Throughout this document, values are a machine-learned model's estimates of what the named functional would produce, not calculations or measurements. Some random noise has been added.

Our ML-r2SCAN estimate of the relaxed separation work (lower of the values for leaving the impurity on the film or on the substrate) for In(101) on C-ended ζ-Fe2N-type W2C(110) with an amount of F equivalent to 1/4 ML between them (remark: not checked against measurements) is 0.98 J/m².
The table lists the ML-r2SCAN+rVV10 relaxed film-substrate work of separation for the interface between Ru(0001) and TiSi2(010) (C54 structure) containing an amount of O equivalent to 0.46 ML (remark: this method has passed no lab check, and failed one on pairs that react) as 2.3 J/m².
The ML-HSE06 result for the pairing energy (isolated neutral defects minus neutral pair, positive if bound) of the product of an extra Ta atom between lattice sites falling into the O vacancy in monoclinic ZrO2 is 0.8 eV.
Note on Be substituting for Si at the junction of Ti and Si(001) (remark: an idealized interface): segregation energy per dopant atom with ML-r2SCAN is -2.25 eV.
If ML-r2SCAN is used for substitutional S on the Ge site sitting between the Hf5Si3 (Mn5Si3 type) film and the Ge(001) surface (remark: an idealized interface), the resulting interfacial segregation energy is about -3.4 eV.
The ML-r2SCAN number for the work of separation (relaxed separated slabs minus the joined interface, per unit area, with the impurity on its preferred side) of the Ru(0001)/molybdite-type MoO3(100) stack with 8.7 Si atoms per square nanometre between the layers (remark: not checked against measurements) is 1.6 J/m2.
ML-r2SCAN+rVV10 predicts the relaxed separation energy per unit area for the Ag(111)-on-corundum-type Al2O3(0001) interface carrying C at 8.0 atoms per nm² (remark: this method failed a lab check: a work of adhesion's change between two substrates) to be 1.06 J/m².
The defect-pair binding energy (all species neutral, positive for attraction) for the first-neighbour pair formed by the Si_O substitutional defect and Ni at an interstitial site in hexagonal La2O3, according to ML-HSE06, is 3.8 eV.
